Estimates for ideal, clean interfaces

When a VN(100) (Fm$\bar{3}$m)/W(110) (Im$\bar{3}$m) stack is calculated with surrogate r2SCAN+rVV10, the work of separation is 3 J/m². We ran surrogate r2SCAN+rVV10 on a CoB(210) (Pnma)/CaF$_{2}$(110) (Fm$\bar{3}$m) stack (remark: this method failed a lab check: work of separation) and found that its work of separation is 0.65 J/m². We ran surrogate r2SCAN+rVV10 on a TiRe(110) (Pm$\bar{3}$m)/NiAs(10$\bar{1}$0) (P6$_{3}$/mmc) stack and found that its work of separation is 3.52 J/m². When a GaN(10$\bar{1}$0) (P6$_{3}$mc)/ZnV$_{2}$O$_{6}$(001) (C2/m) stack is calculated with surrogate r2SCAN+rVV10, the work of separation is 1.18 J/m². When a Mo$_{2}$N(101) (I4$_{1}$/amd)/TaN(100) (Fm$\bar{3}$m) stack is calculated with surrogate r2SCAN+rVV10, the work of separation is 4.03 J/m². We ran surrogate r2SCAN+rVV10 on Al(001) in contact with La$_{2}$SiO$_{5}$(100) (X1 oxyorthosilicate structure) (remark: this method failed a lab check: a work of adhesion's change between two substrates) and found that its work of separation is 0.92 J/m². We ran surrogate r2SCAN+rVV10 on a Ca(111) (Fm$\bar{3}$m)/Ti$_{2}$N(111) (P4$_{2}$/mnm) stack and found that its work of separation is 1.83 J/m². We ran surrogate r2SCAN+rVV10 on a Bi$_{4}$Te$_{3}$(10$\bar{1}$4) (R$\bar{3}$m)/MgTe(10$\bar{1}$0) (P6$_{3}$mc) stack and found that its work of separation is 0.52 J/m².